## RhTe₂/1L PtTe₂ contact
ML-r2SCAN+rVV10 results
unrelaxed work of adhesion: 0.53 J/m^2

## PdTe₂/1L α-In₂Se₃ (tetrahedral In down) contact
ML-r2SCAN+rVV10 results
unrelaxed work of adhesion: 0.28 J/m^2

## Au(100)/1L GeS contact
ML-r2SCAN+rVV10 results
unrelaxed work of adhesion: 0.98 J/m^2

## Re(0001)/1L Sb₂Te₃ contact
ML-r2SCAN+rVV10 results
unrelaxed work of adhesion: 1.78 J/m^2

## As(0001)/1L h-BN contact
ML-r2SCAN+rVV10 results
unrelaxed work of adhesion: 0.24 J/m^2

## TiS₂/1L GaSe contact
ML-r2SCAN+rVV10 results
unrelaxed work of adhesion: 0.25 J/m^2

## monolayer BiOCl on Au(100)
ML-r2SCAN+rVV10 results
unrelaxed work of adhesion: 0.40 J/m^2

## Sn(101)/1L PtS₂ contact
ML-r2SCAN+rVV10 results
unrelaxed work of adhesion: 0.48 J/m^2

## monolayer WSi2N4 on Ta2Se
ML-r2SCAN+rVV10 results
unrelaxed work of adhesion: 0.35 J/m^2

## NbC(100)/1L MoSi₂N₄ contact
ML-r2SCAN+rVV10 results
unrelaxed work of adhesion: 0.46 J/m^2

## Al(110)/1L WSSe (S side down) contact
ML-r2SCAN+rVV10 results
unrelaxed work of adhesion: 0.59 J/m^2

## VSe₂/1L MoSSe (Se side down) contact
ML-r2SCAN+rVV10 results
unrelaxed work of adhesion: 0.32 J/m^2

## Tl(0001)/1L MoSSe (Se side down) contact
ML-r2SCAN+rVV10 results
unrelaxed work of adhesion: 0.46 J/m^2

## Rh(111)/1L ZrNCl contact
ML-r2SCAN+rVV10 results
unrelaxed work of adhesion: 0.45 J/m^2

## Os(0001)/1L BiOBr contact
ML-r2SCAN+rVV10 results
unrelaxed work of adhesion: 0.50 J/m^2

## Pd(110)/1L ZrNCl contact
ML-r2SCAN+rVV10 results
unrelaxed work of adhesion: 0.65 J/m^2

## HfSiS/1L MoSSe (Se side down) contact
ML-r2SCAN+rVV10 results
unrelaxed work of adhesion: 0.30 J/m^2

## Mg(101̄0)/1L α-In₂Se₃ (tetrahedral In down) contact
ML-r2SCAN+rVV10 results
unrelaxed work of adhesion: 1.10 J/m^2

## Cu(100)/1L MoS₂ contact
ML-r2SCAN+rVV10 results
unrelaxed work of adhesion: 1.12 J/m^2

## RhTe₂/1L HfSe₂ contact
ML-r2SCAN+rVV10 results
unrelaxed work of adhesion: 0.28 J/m^2

## monolayer ZrSe2 on Bi(0001)
ML-r2SCAN+rVV10 results
unrelaxed work of adhesion: 0.33 J/m^2

## HfN(100)/1L MoTe₂ contact
ML-r2SCAN+rVV10 results
unrelaxed work of adhesion: 1.43 J/m^2

## graphite/1L WSSe (Se side down) contact
ML-r2SCAN+rVV10 results
unrelaxed work of adhesion: 0.33 J/m^2

## monolayer SnS2 on Pt(111)
ML-r2SCAN+rVV10 results
unrelaxed work of adhesion: 1.68 J/m^2

## ZrN(100)/1L GaSe contact
ML-r2SCAN+rVV10 results
unrelaxed work of adhesion: 1.21 J/m^2

## Zn(101̄0)/1L SnS contact
ML-r2SCAN+rVV10 results
unrelaxed work of adhesion: 0.52 J/m^2

## Ti₂CCl₂/1L BiOCl contact
ML-r2SCAN+rVV10 results
unrelaxed work of adhesion: 0.22 J/m^2

## TaSe₂/1L α-In₂Se₃ (octahedral In down) contact
ML-r2SCAN+rVV10 results
unrelaxed work of adhesion: 0.24 J/m^2

## monolayer SnSe2 on WSi2(110)
ML-r2SCAN+rVV10 results
unrelaxed work of adhesion: 2.58 J/m^2

## IrTe₂/1L SnS contact
ML-r2SCAN+rVV10 results
unrelaxed work of adhesion: 0.39 J/m^2

## TiN(110)/1L SnSe contact
ML-r2SCAN+rVV10 results
unrelaxed work of adhesion: 3.06 J/m^2

## Nb(100)/1L MoSe₂ contact
ML-r2SCAN+rVV10 results
unrelaxed work of adhesion: 2.24 J/m^2